Estimates for ideal, clean interfaces

With surrogate r²SCAN+rVV10, we obtain for Pm-3m MgAu(100) on Pa-3 MgSe2(100) (remark: this method failed a lab check: work of separation) an ideal work of separation of 2.43 J/m².
With surrogate r²SCAN+rVV10, we obtain for a film of Co2B (101) (I4/mcm) on ThTe (100) (Pm-3m) an ideal work of separation of 4.78 J/m².
Calculations on a film of PdS (101) (P42/m) on CaF2 (110) (Fm-3m) with surrogate r²SCAN+rVV10 yield an ideal work of separation of 0.5 J/m².
Calculations on a film of Ti2O3 (11-20) (R-3c) on Pt3Si (11-1) (C2/m) with surrogate r²SCAN+rVV10 yield an ideal work of separation of 2.59 J/m².
With surrogate r²SCAN+rVV10, we obtain for a film of SrTiO3 (110) (Pm-3m) on ZnAl2S4 (110) (Fd-3m) an ideal work of separation of 1.1 J/m².
Calculations on Immm V3B4(110) on P4/mbm Mo3B2(110) with surrogate r²SCAN+rVV10 yield an ideal work of separation of 5.54 J/m².
Calculations on a film of ZrH2 (101) (I4/mmm) on Pt2Ge3 (001) (Pnma) with surrogate r²SCAN+rVV10 yield an ideal work of separation of 2.21 J/m².
With surrogate r²SCAN+rVV10, we obtain for a film of Sc3InN (110) (Pm-3m) on LuPd (100) (Pm-3m) an ideal work of separation of 2.48 J/m².
With surrogate r²SCAN+rVV10, we obtain for a film of V6Si5 (110) (Ibam) on Ir3Si4 (100) (Pnma) an ideal work of separation of 3.66 J/m².
Calculations on P63/mmc Os(0001) on Pm-3n Mo3Ga(110) with surrogate r²SCAN+rVV10 yield an ideal work of separation of 5.4 J/m².
Calculations on Fm-3m Li3Sb(100) on P42/mnm ZnSb2O6(100) with surrogate r²SCAN+rVV10 yield an ideal work of separation of 1.96 J/m².
Calculations on a film of Li (110) (Im-3m) on BaSiF6 (11-20) (R-3m) with surrogate r²SCAN+rVV10 (remark: this method failed a lab check: work of separation) yield an ideal work of separation of 0.76 J/m².
Calculations on a film of CaAgAs (10-10) (P-62m) on BaSiF6 (11-20) (R-3m) with surrogate r²SCAN+rVV10 yield an ideal work of separation of 0.58 J/m².
With surrogate r²SCAN+rVV10, we obtain for P63mc AlN(10-10) on I-42m Ag2BaGeS4(100) an ideal work of separation of 0.68 J/m².
Calculations on I4/m Nb5Se4(100) on Fm-3m ZrC(100) with surrogate r²SCAN+rVV10 yield an ideal work of separation of 0.84 J/m².
With surrogate r²SCAN+rVV10, we obtain for a film of FePt (001) (P4/mmm) on NbAu2 (11-20) (P6/mmm) an ideal work of separation of 4.78 J/m².
Calculations on a film of MoSi2 (101) (I4/mmm) on CoSi (100) (P213) with surrogate r²SCAN+rVV10 yield an ideal work of separation of 3.39 J/m².
With surrogate r²SCAN+rVV10, we obtain for P63/m Nb3S4(10-10) on I-42d AgAlS2(101) (remark: this method failed a lab check: work of separation) an ideal work of separation of 1.02 J/m².
Calculations on a film of ScF3 (110) (Pm-3m) on AlInP2 (100) (P-4m2) [zincblende (110)] with surrogate r²SCAN+rVV10 yield an ideal work of separation of 1.41 J/m².
Calculations on a film of LaMg3 (100) (Fm-3m) on IrGe (001) (Pnma) with surrogate r²SCAN+rVV10 yield an ideal work of separation of 2.91 J/m².
Calculations on a film of Th (100) (Fm-3m) on BaSnO3 (100) (Pm-3m) with surrogate r²SCAN+rVV10 (remark: this method failed a lab check: work of separation) yield an ideal work of separation of 3.08 J/m².
With surrogate r²SCAN+rVV10, we obtain for Fddd TiGe2(010) on Pm-3m SrTl(111) an ideal work of separation of 1.47 J/m².
With surrogate r²SCAN+rVV10, we obtain for a film of TmMg (100) (Pm-3m) on AgBr (100) (Fm-3m) (remark: this method failed a lab check: work of separation) an ideal work of separation of 2.25 J/m².
With surrogate r²SCAN+rVV10, we obtain for Pm-3m ZrRu(111) on Fm-3m HfC(100) an ideal work of separation of 3.19 J/m².